{"formula": "Zn2Al3", "sg": "No. 123", "xc": "ML-r2SCAN meta-GGA", "imaginary part of the interband dielectric function at 5 eV": 1.50}
{"formula": "Sc3Zr3LaBi2", "sg": "P-62m", "xc": "ML-r2SCAN meta-GGA", "cohesive energy per atom with spin-orbit coupling (SOC) [eV per atom]": 4.41}